1. Li6NbF12 in R-3: ML-DFT-r2SCAN plasma frequency ωp 0.52 eV
2. amorphous Ag13Se87: ML-r2SCAN+rVV10 (remark: a learned potential made the glass) elastic modulus 18.8 GPa
3. a-Te-Se-Ge-Sb (18 at.% Se, 17 at.% Ge and 6 at.% Sb, balance Te): an ML model of a learned potential ρ 5.21 g/cm3
4. BiTaO4(010) contacted by Pd(111): ML-r2SCAN+rVV10 with HSE06 band edges (remark: this method failed a lab check) n-type barrier height 2.38 eV